# Estimates from a network trained on simulations for materials that may not exist (not simulated directly)

When Pb2ScTaO6 (space group Fm-3m) is calculated with ML-r²SCAN, the effective mass of holes is 0.8 mₑ. When CsBrO₃ (space group Pnma, orthorhombic) is calculated with ML-r²SCAN, the effective mass of holes is 7 mₑ. We ran ML-r²SCAN on Li2MgHg (space group F-43m) and found that its bulk resistivity at room temperature is 10 μΩ·cm. We ran ML-r²SCAN on Sm₂SiO₄Te (space group P2₁/c, monoclinic) and found that its effective mass of holes is 0.8 mₑ.